Estimated by a model fitted to DFT

HfO2 (Pca21), Al on Hf's site next to interstitial Hf by ML-estimated HSE06 => pairing energy (positive if bound) for (Al$_\text{Hf}$-Hf$_\text{i}$)$^{0}$ from Al$_\text{Hf}^{-1}$ + Hf$_\text{i}^{+1}$ 1.13 eV
β-Ga2O3 (C2/m), Nb on Ga's site next to Si on Ga's site by surrogate HSE06 => pairing energy (positive if bound) for Fermi level at the host's own trapped hole's level -0.5 eV
4H-SiC (P6$_3$mc), substitutional magnesium on the silicon site neighboring substitutional palladium on the carbon site by surrogate HSE06 (remark: shallow levels aren't counted) => (-1/-2) thermodynamic transition level above the valence band edge 2.54 eV
beta-Si$_3$N$_4$ (P6$_3$/m), substitutional potassium on the silicon site neighboring the hydrogen interstitial by estimated HSE06 (remark: shallow levels aren't counted) => (+1/0) thermodynamic transition level above the valence band edge 0.63 eV
diamond-cubic Ge (Fd$\bar{3}$m), P$_\text{i}$ diffusion, neutral charge state by ML-estimated HSE06 => migration barrier 0.5 eV
monoclinic ZrO$_2$, substitutional barium on the zirconium site neighboring the cobalt interstitial by surrogate HSE06 => pairing energy (positive if bound) for (Ba$_\text{Zr}$-Co$_\text{i}$)$^{+1}$ from Ba$_\text{Zr}^{-1}$ + Co$_\text{i}^{+2}$ 1.34 eV
wurtzite GaN (P6$_3$mc), substitutional germanium on the gallium site neighboring substitutional manganese on the gallium site by ML-estimated HSE06 (remark: shallow levels aren't counted) => (+1/0) thermodynamic transition level above the valence band edge 1.17 eV
monoclinic ZrHfO$_4$ (Pc), substitutional barium on the zirconium site neighboring substitutional lanthanum on the zirconium site, ordered alloy structure by estimated HSE06 => pairing energy (positive if bound) for (Ba$_\text{Zr}$-La$_\text{Zr}$)$^{-1}$ from Ba$_\text{Zr}^{0}$ + La$_\text{Zr}^{-1}$ 0.2 eV
wurtzite AlN (P6$_3$mc), substitutional silicon on the aluminum site neighboring substitutional tin on the aluminum site by ML-predicted HSE06 => pairing energy (positive if bound) for neutral pair from neutral constituents 2.07 eV
zinc-blende GaAs (F$\bar{4}$3m), substitutional copper on the gallium site neighboring substitutional manganese on the gallium site by ML-HSE06 (remark: shallow levels aren't counted) => (0/-1) thermodynamic transition level above the valence band edge 0.25 eV
diamond cubic Si (Fd-3m), B on Si's site next to interstitial vanadium (V, which isn't a vacancy) by ML-predicted HSE06 (remark: shallow levels aren't counted) => (+1/0) thermodynamic transition level above the valence band edge 0.83 eV
alpha-quartz SiO2 (P3221), Mg on Si's site next to Sr on Si's site by ML-HSE06 (remark: shallow levels aren't counted) => (-2/-4) thermodynamic transition level above the valence band edge 5.06 eV